Task: estimate the ML-r2SCAN with hybrid band edges result for Lu0.7Zr0.3O1.2N0.3 on a SiGe substrate (remark: a learned potential made the glass; this method failed a lab check).
Answer: conduction-edge offset (barrier for electrons) 1.75 eV

Task: estimate the ML-r2SCAN with hybrid band edges result for Zr0.3Hf0.7O2 on a gallium nitride substrate (remark: a learned potential made the glass; this method failed a lab check).
Answer: conduction-edge offset (barrier for electrons) 1.67 eV

Q: What does ML-r2SCAN with hybrid band edges give for amorphous Ge0.7Zr0.3O2 on GaN (remark: a learned potential made the glass; this method failed a lab check)?
A: The conduction-edge offset (barrier for electrons) is 1.39 eV.

Task: estimate the ML-r2SCAN with hybrid band edges result for dysprosium disilicate on a 1L molybdenum disulfide substrate (remark: a learned potential made the glass; this method failed a lab check; 4f levels left out).
Answer: conduction-edge offset (barrier for electrons) 3.00 eV

Task: estimate the ML-r2SCAN with hybrid band edges result for indium oxide on a silicon substrate (remark: a learned potential made the glass; this method failed a lab check).
Answer: conduction-edge offset (barrier for electrons) -1.58 eV

Q: What does ML-r2SCAN with hybrid band edges give for amorphous SiO2 on Si3Ge (remark: a learned potential made the glass; this method failed a lab check)?
A: The conduction-edge offset (barrier for electrons) is 3.44 eV.

Task: estimate the ML-r2SCAN with hybrid band edges result for Be2Nd2O5 on a 4H-SiC substrate (remark: a learned potential made the glass; this method failed a lab check; 4f levels left out).
Answer: conduction-edge offset (barrier for electrons) 0.65 eV

Task: estimate the ML-r2SCAN with hybrid band edges result for DyLaO3 on a 1L tungsten disulfide substrate (remark: a learned potential made the glass; this method failed a lab check; 4f levels left out).
Answer: conduction-edge offset (barrier for electrons) 3.27 eV

Q: What does ML-r2SCAN with hybrid band edges give for Sm0.9Ta0.1O1.6 on a 1L molybdenum disulfide substrate (remark: a learned potential made the glass; this method failed a lab check; 4f levels left out)?
A: The conduction-edge offset (barrier for electrons) is 3.31 eV.

Task: estimate the ML-r2SCAN with hybrid band edges result for Al0.7La0.3O0.91N0.39 on an indium arsenide substrate (remark: a learned potential made the glass; this method failed a lab check).
Answer: conduction-edge offset (barrier for electrons) 3.01 eV

Task: estimate the ML-r2SCAN with hybrid band edges result for Sc0.8Ti0.2O1.6 on a 1L molybdenum disulfide substrate (remark: a learned potential made the glass; this method failed a lab check).
Answer: conduction-edge offset (barrier for electrons) 2.19 eV

Q: What does ML-r2SCAN with hybrid band edges give for amorphous Y0.5Zr0.5O1.5N0.17 on monolayer WSe2 (remark: a learned potential made the glass; this method failed a lab check)?
A: The conduction-edge offset (barrier for electrons) is 2.15 eV.

Q: What does ML-r2SCAN with hybrid band edges give for Zr0.3Si0.7O2 on a 1L molybdenum diselenide substrate (remark: a learned potential made the glass; this method failed a lab check)?
A: The conduction-edge offset (barrier for electrons) is 2.12 eV.

Task: estimate the ML-r2SCAN with hybrid band edges result for ScN0.14O1.29 on a 1L tungsten diselenide substrate (remark: a learned potential made the glass; this method failed a lab check).
Answer: conduction-edge offset (barrier for electrons) 2.03 eV

Q: What does ML-r2SCAN with hybrid band edges give for Lu0.8Zr0.2O1.6 on a 1L molybdenum disulfide substrate (remark: a learned potential made the glass; this method failed a lab check)?
A: The conduction-edge offset (barrier for electrons) is 3.18 eV.

Task: estimate the ML-r2SCAN with hybrid band edges result for Ca0.8Sr0.2O1.6Tb0.4 on a 4H-SiC substrate (remark: a learned potential made the glass; this method failed a lab check; 4f levels left out).
Answer: conduction-edge offset (barrier for electrons) -0.55 eV